Formula & Space group & Method & Phonon free energy at 200 K [meV per atom] \\
\hline
RbCu$_{2}$(TeO$_{4}$)$_{2}$(OH)$_{2}$ & No. 12 & ML-DFT-r2SCAN & 82.8 \\
Ba$_{3}$Cr$_{2}$Ge$_{3}$O$_{12}$ & No. 148 & ML-r2SCAN+U & 55.2 \\
Cu$_{3}$In & No. 147 & ML-DFT-r2SCAN & -4.1 \\
SmHfF7 & P21/c & ML-DFT-r2SCAN & 30.8 \\
K2SrV4O12 & P4/nbm & ML-DFT-r2SCAN & 53.3 \\
CaSn(BO3)2 & R-3 & ML-DFT-r2SCAN & 91.4 \\
Bi$_{3}$InO$_{6}$ & No. 206 & ML-DFT-r2SCAN & 29.5 \\
Fe$_{3}$C & No. 62 & ML-DFT-r2SCAN & 41.6 \\
Ba$_{9}$Sr$_{6}$Sn$_{5}$S$_{20}$ & No. 160 & ML-DFT-r2SCAN & -3.1 \\
Cs$_{2}$PoF$_{6}$ & No. 164 & ML-DFT-r2SCAN & -1.5 \\
Y$_{7}$GeBiO$_{11}$ & No. 66 & ML-DFT-r2SCAN & 41.5 \\
orthorhombic RbLi5SbS4Cl3 & Amm2 & ML-r2SCAN+rVV10 & 19.5 \\
Fe$_{3}$B$_{5}$PdO$_{12}$ & No. 9 & ML-r2SCAN+U & 97.9 \\
SrRaIn$_{4}$O$_{8}$ & No. 160 & ML-DFT-r2SCAN & 36.6 \\
ZrAl$_{3}$Zn$_{28}$Cd$_{2}$ & No. 63 & ML-DFT-r2SCAN & -3.3 \\
RaTa7O9 & P4/mmm & ML-DFT-r2SCAN & 43.7 \\